ML-r²SCAN with HSE06 band edges gives interstitial H in Pt2BaP3 in P21/c (remark: further charges may be stable) a transition level above valence band (+1/0) of 0.4 eV. ML-HSE06 with spin-orbit coupling where it matters, averaged at 300 K, over all directions predicts that AlRbSiTe4 in I222 has a mean hole mass in HSE06 of 0.8 mₑ. ML-r²SCAN+rVV10 gives 1L-HfS2 on a Ni (100) electrode a unrelaxed work of separation of 1.8 J/m². ML-r²SCAN+rVV10 predicts that P-6m2 WN (10-10) on Fm-3m ZrO2 (110) (remark: this method failed a lab check) has a work of separation of 1.6 J/m².